Surrogate-model predictions for real and hypothetical materials (not first-principles results)

According to ML-r²SCAN, the Y$_5$Si$_3$/AlGaN$_2$(10$\bar{1}$0) interface has a specific interface energy γ$_i$ of 0.06 J/m². According to ML-r²SCAN, the YIr/ZnO(0001) interface has a specific interface energy γ$_i$ of -2.34 J/m². At the ML-r²SCAN level, YPt3 on ZnS(001) shows a specific interface energy γ$_i$ of 0.20 J/m². According to ML-r²SCAN, TiCu2Al on ZnO(000-1) has a specific interface energy γ$_i$ of -1.92 J/m².